# Estimates from a network trained on simulations for real and hypothetical materials

We ran ML-DFT-r2SCAN on RaSc2F8 in C2/m and found that its r2SCAN electronic dielectric constant is 2.71. We ran ML-DFT-HSE06 on cubic RhKCs2F6 in No. 225 and found that its clamped-ion dielectric permittivity ε(∞) is 2.30. When monoclinic C5H11GdO8 in No. 11 is calculated with ML-DFT-HSE06, the clamped-ion dielectric permittivity ε(∞) is 2.45. When tetragonal SnHf7O16 in No. 119 is calculated with ML-DFT-HSE06, the clamped-ion dielectric permittivity ε(∞) is 4.37. When SrZn4O5 in P3m1 is calculated with ML-DFT-r2SCAN, the r2SCAN electronic dielectric constant is 4.26. We ran ML-DFT-HSE06 on Cu2CdSiTe2S2 in C2 and found that its clamped-ion dielectric permittivity ε(∞) is 7.54. We ran ML-DFT-r2SCAN on triclinic Pt3SnMg4Sr4O16 in No. 1 and found that its clamped-ion dielectric permittivity ε(∞) is 4.28. We ran ML-r2SCAN+U and HSE06 on orthorhombic CuCs2Br4 in No. 62 and found that its clamped-ion dielectric permittivity ε(∞) is 3.18. When Li6O2(O2) in P-3m1 is calculated with ML-DFT-r2SCAN, the clamped-ion dielectric permittivity ε(∞) is 2.81. We ran ML-r2SCANh on MgP2 in C2 and found that its clamped-ion dielectric permittivity ε(∞) is 6.87. We ran ML-DFT-HSE06 on tetragonal InOF in No. 92 and found that its clamped-ion dielectric permittivity ε(∞) is 3.14. We ran ML-r2SCAN+U and HSE06 on tetragonal Mo2Lu2O7 in No. 88 and found that its clamped-ion dielectric permittivity ε(∞) is 5.74. When RbSi(As2O7)F in P21 is calculated with ML-DFT-HSE06, the clamped-ion dielectric permittivity ε(∞) is 2.50. We ran ML-DFT-r2SCAN on LiMg6AlO8 in P4/mmm and found that its r2SCAN electronic dielectric constant is 3.01. When triclinic Na2CuSe2O8 in No. 2 is calculated with ML-DFT-r2SCAN, the clamped-ion dielectric permittivity ε(∞) is 2.84. When NaBaAs in P-62m is calculated with ML-r2SCAN and r2SCAN+rVV10, the clamped-ion dielectric permittivity ε(∞) is 7.91. We ran ML-DFT-HSE06 on rhombohedral SmRbS2 in No. 166 and found that its clamped-ion dielectric permittivity ε(∞) is 4.38. We ran ML-r2SCAN and r2SCAN+rVV10 on trigonal CdSrLi2As2 in No. 164 and found that its clamped-ion dielectric permittivity ε(∞) is 9.4. We ran ML-DFT-r2SCAN on monoclinic Hf2SiTeO9 in No. 11 and found that its clamped-ion dielectric permittivity ε(∞) is 3.84. We ran ML-DFT-r2SCAN on Ge(ZrO3)2 in Pa-3 and found that its clamped-ion dielectric permittivity ε(∞) is 4.80. We ran ML-r2SCAN and r2SCAN+rVV10 on monoclinic AlIn3LiGeSb3 in No. 8 and found that its clamped-ion dielectric permittivity ε(∞) is 15.3. We ran ML-DFT-HSE06 on rhombohedral Ca6MgC7O21 in No. 148 and found that its clamped-ion dielectric permittivity ε(∞) is 2.60. We ran ML-DFT-r2SCAN on rhombohedral Ca4N2HI in No. 166 and found that its clamped-ion dielectric permittivity ε(∞) is 5.10. When orthorhombic AlMgAsSe in No. 33 is calculated with ML-DFT-r2SCAN, the clamped-ion dielectric permittivity ε(∞) is 5.92. We ran ML-DFT-r2SCAN on triclinic WBiBaTlO6 in No. 2 and found that its r2SCAN electronic dielectric constant is 5.22. We ran ML-DFT-HSE06 on monoclinic InCo4O8 in No. 12 and found that its clamped-ion dielectric permittivity ε(∞) is 6.00. We ran ML-DFT-r2SCAN on triclinic AuAg7Ge4Te4O8 in No. 1 and found that its r2SCAN electronic dielectric constant is 6.90. When monoclinic C4H8GeO8 in No. 14 is calculated with ML-DFT-HSE06, the clamped-ion dielectric permittivity ε(∞) is 2.36. We ran ML-DFT-HSE06 on Li3AgO3 in P42/mnm and found that its clamped-ion dielectric permittivity ε(∞) is 4.09. We ran ML-DFT-r2SCAN on monoclinic Dy2Na2B2TeO10 in No. 14 and found that its r2SCAN electronic dielectric constant is 3.17. We ran ML-r2SCANh on orthorhombic ZnCuPS in No. 29 and found that its clamped-ion dielectric permittivity ε(∞) is 8.5. We ran ML-PBE0 on cubic SnTiSrMgO6 in No. 216 and found that its clamped-ion dielectric permittivity ε(∞) is 4.10.